Machine-learning estimates, not calculations

{"compound": "tetragonal TaTe4(100)/tetragonal Ba2SnO4(001) interface", "method": "surrogate r2SCAN+rVV10", "remark": "this method failed a lab check: work of separation", "interfacial work of separation [J/m²]": 0.36}
{"compound": "cubic Pt(100)/orthorhombic HfSi(001) interface", "method": "surrogate r2SCAN+rVV10", "interfacial work of separation [J/m²]": 4.92}
{"compound": "tetragonal Cu2ZnSnS4(001)/cubic Si(100) interface", "method": "surrogate r2SCAN+rVV10", "interfacial work of separation [J/m²]": 1.93}
{"compound": "Pd(111) on Ta-ended Ta2AlC(0001) (211 MAX structure)", "method": "surrogate r2SCAN+rVV10", "remark": "this method has passed no lab check, and failed one on pairs that react", "interfacial work of separation [J/m²]": 5.45}
{"compound": "cubic YAg(110)/hexagonal AlB2(0001) interface", "method": "surrogate r2SCAN+rVV10", "interfacial work of separation [J/m²]": 3.08}
{"compound": "cubic RuAl(100)/cubic Al(111) interface", "method": "surrogate r2SCAN+rVV10", "interfacial work of separation [J/m²]": 6.03}
{"compound": "Pnma Pt3Ge2(101) on Pbca ZnAs(100)", "method": "surrogate r2SCAN+rVV10", "remark": "this method failed a lab check: work of separation", "interfacial work of separation [J/m²]": 1.37}
{"compound": "Im-3m Mo(110) on Cmcm CaPtO3(010)", "method": "surrogate r2SCAN+rVV10", "remark": "this method failed a lab check: work of separation", "interfacial work of separation [J/m²]": 2.34}
{"compound": "C2/m As2Te3(100) on P-3m1 Sm2O2Se(01-11)", "method": "surrogate r2SCAN+rVV10", "interfacial work of separation [J/m²]": 0.22}
{"compound": "cubic YPt2(110)/monoclinic MoO2(10-1) interface", "method": "surrogate r2SCAN+rVV10", "interfacial work of separation [J/m²]": 2.79}
{"compound": "P213 RhSi(110) on P212121 KAs(001)", "method": "surrogate r2SCAN+rVV10", "remark": "this method failed a lab check: work of separation", "interfacial work of separation [J/m²]": 0.82}
{"compound": "trigonal IrGe4(0001)/cubic TiRe(100) interface", "method": "surrogate r2SCAN+rVV10", "interfacial work of separation [J/m²]": 4.48}
{"compound": "orthorhombic YGe3(021)/cubic CdF2(110) interface", "method": "surrogate r2SCAN+rVV10", "remark": "this method failed a lab check: work of separation", "interfacial work of separation [J/m²]": 0.91}
{"compound": "hexagonal Pr(0001)/tetragonal Sr4As2O(001) interface", "method": "surrogate r2SCAN+rVV10", "remark": "this method failed a lab check: work of separation", "interfacial work of separation [J/m²]": 0.95}
{"compound": "cubic NdZn(110)/TiO2(101) (I41/amd) interface", "method": "surrogate r2SCAN+rVV10", "remark": "this method failed a lab check: work of separation", "interfacial work of separation [J/m²]": 1.91}
{"compound": "Fm-3m LaH2(111) on Cmcm KCuO2(010)", "method": "surrogate r2SCAN+rVV10", "remark": "this method failed a lab check: work of separation", "interfacial work of separation [J/m²]": 2.11}
{"compound": "cubic LiF(100)/tetragonal MgH2(100) interface", "method": "surrogate r2SCAN+rVV10", "interfacial work of separation [J/m²]": 0.3}
{"compound": "rhombohedral RbLuSe2(0001)/rhombohedral Al2O3(0001) interface", "method": "surrogate r2SCAN+rVV10", "interfacial work of separation [J/m²]": 0.58}
{"compound": "trigonal SrMg2Sb2(0001)/hexagonal CdBr2(0001) [4H polytype] interface", "method": "surrogate r2SCAN+rVV10", "interfacial work of separation [J/m²]": 0.29}
{"compound": "cubic TbZn(110)/cubic Au(110) interface", "method": "surrogate r2SCAN+rVV10", "interfacial work of separation [J/m²]": 3.09}
{"compound": "hexagonal ScTe(10-10)/cubic ZnSe(111)A interface", "method": "surrogate r2SCAN+rVV10", "remark": "this method failed a lab check: work of separation", "interfacial work of separation [J/m²]": 0.63}
{"compound": "rhombohedral Sr3V2O8(01-12)/monoclinic LaTaO4(100) interface", "method": "surrogate r2SCAN+rVV10", "interfacial work of separation [J/m²]": 1.44}
{"compound": "P63/mmc Ru2B3(10-10) on Pnnm OsSb2(010)", "method": "surrogate r2SCAN+rVV10", "remark": "this method failed a lab check: work of separation", "interfacial work of separation [J/m²]": 2.49}
{"compound": "Fd-3m LaRu2(111) on P63mc GaN(10-10)", "method": "surrogate r2SCAN+rVV10", "remark": "this method failed a lab check: work of separation", "interfacial work of separation [J/m²]": 2.26}